Predictions of a model fitted to DFT for materials that may not exist (not simulated directly)

formula & functional & remark & ideal work of separation with unrelaxed surfaces [J/m^2] \\
\hline
La3Si on amorphous Al2O3 with 7 O/nm² between them & ML-r2SCAN meta-GGA & a learned potential made the glass & 2.8 \\
film of Sr$_{3}$V on a-SiO$_{2}$ & ML-r2SCAN meta-GGA & a learned potential made the glass & 3.0 \\
film of MnSi on a-SiO$_{2}$ & ML-r2SCAN meta-GGA & a learned potential made the glass & 0.4 \\
film of V$_{3}$Si on a-ZrO$_{2}$ & ML-r2SCAN meta-GGA & a learned potential made the glass & 3.0 \\
Ta3Nb on amorphous SiO2 & ML-r2SCAN meta-GGA & a learned potential made the glass & 2.6 \\
crystalline TaVN2 on amorphous ZrO2 & ML-r2SCAN meta-GGA & a learned potential made the glass & 2.5 \\
film of crystalline Zr$_{3}$Mo on a-Al$_{2}$O$_{3}$ & ML-r2SCAN meta-GGA & a learned potential made the glass & 3.8 \\
film of RuGa on a-Al$_{2}$O$_{3}$, with 4.5 O/nm² at the interface & ML-r2SCAN meta-GGA & a learned potential made the glass & 2.1 \\